Surrogate-model predictions

formula  space group  system  method  migration barrier [eV]
ZnTe  -  C–vacancy pair moving on the Zn sublattice, 2- charge state  surrogate DFT-HSE06  2.25
Si  -  Cl interstitial migration, 1- charge state  ML-predicted DFT-HSE06  1.23
SiC  P63mc  Hf migration by the vacancy mechanism, 4H, on Si's site, paired with a vacancy of Si, charge -1  estimated DFT-r2SCAN  3.83
Y3Al5O12  Ia-3d  Ge interstitial migration, garnet, neutral charge state  ML-DFT-r2SCAN  0.59
Sc2O3  Ia-3  Sb migration by the interstitial mechanism, bixbyite, charge +1  surrogate DFT-HSE06  1.23